PdH on AlGaN2(0001)
functional: ML-r2SCAN with HSE06 band edges
remark: this method failed a lab check
ΦBn: 2.39 eV

Si(100)/Nb3Ga interface, with Hf segregation
functional: ML-DFT (r2SCAN)
interface energy per unit area: 0.20 J/m²

Mg6MnZn3Te10 (space group Pna2_1), temperature: 300
functional: ML-r2SCAN+rVV10
isotopically pure average lattice thermal conductivity at room temperature (r2SCAN, BTE): 9.0 W/mK

SrSO3 (space group R3m)
functional: ML-DFT (r2SCAN)
predicted energy band gap: 4.60 eV